Machine-learning estimates for real and hypothetical materials (not calculations):

| Formula | Space group | Case | Theory | Remark | Result |
|---|---|---|---|---|---|
| 6H-SiC(000-1) contacted by VPt2 | - | - | ML-r2SCAN with HSE06 band edges | this method failed a lab check | n-type Schottky barrier height 0.9 eV |
| NaBeSbS3 | R-3 | (01-12) surface | ML-r2SCAN+rVV10 | - | surface energy γ 0.3 J m-2 |